Properties predicted by machine learning for real and hypothetical materials.

formula, symmetry, functional, formation energy from the elements [eV per atom]
Ca3LaPd2, C2/m, ML-r2SCAN+rVV10, -0.49
As2Mo2O11, P2_1/m, ML-r2SCAN+U, -1.58
C14H6Ag2N2NiO10, P-1, ML-HSE06, -0.43
HfZrGa6, I4mm, ML-PBEsol, -0.47
Cu2MnO3, Cm, ML-HSE06, -1.14
PaMg2, C222_1, ML-r2SCAN, 0.09
K2CePSe4, P2/m, ML-r2SCAN+rVV10, -1.31
Li3MgV4Co5Ge5, Imm2, ML-r2SCAN+rVV10, -0.31